Machine-learning estimates, not calculations

At the ML-predicted r2SCAN level, interstitially diffusing As in the -1 charge state in wurtzite BeO shows a rate-limiting migration barrier of 1.29 eV.

According to ML-r2SCAN, C-site Al with an adjacent C vacancy, q = -1 in diamond has a diffusion barrier of 8.09 eV.

At the estimated r2SCAN level, the Mn_Al-V_Al pair carrying total charge +1 in Al2O3 (C2/m) (θ-phase) shows an activation energy for migration of 3.02 eV.

According to surrogate HSE06, N(i), q = +5 in ZrO2 (P21/c) (monoclinic) has a long-range migration barrier of 1.54 eV.

According to estimated HSE06, the +2 state of diffusing C interstitials in HfSiO4 (I41/amd) (zircon-type) has a hopping barrier for long-range diffusion of 1.75 eV.

At the estimated HSE06 level, Mo_i in charge state +3 in wurtzite ZnO shows a migration barrier of 1.23 eV.

At the ML-estimated HSE06 level, substitutional La on the Ga sublattice diffusing with a Ga vacancy in charge state -3 in GaP (F-43m) (zinc-blende) shows a kinetic barrier to long-range diffusion of 2.53 eV.

According to ML-r2SCAN, Fe migration by the interstitial mechanism in HfO2 (P21/c) (monoclinic, charge 0) has a rate-limiting migration barrier of 2.31 eV.